# Surrogate-model predictions for real and hypothetical materials (not simulated directly)

tetragonal Ca₂LaMg₅Ag₇Au [P4/m, tetragonal] by ML-r2SCAN → average interband dielectric loss factor ε″ over the 800–2500 nm band 46
tetragonal SrZn₂GeSi [I4mm, tetragonal] by ML-r2SCAN → C_abs/V of a small sphere in water (400–700 nm) 10 μm²/μm³
tetragonal Rb₂BaTa₂O₇ [I4/mmm, tetragonal] by ML-r2SCAN with spin–orbit coupling → conduction-band spin-splitting constant α 0.000 eV Å
tetragonal Sc₄TiSb₅ [I4/mmm, tetragonal] by ML-r2SCAN → density of states at the Fermi level 0.30 per eV per atom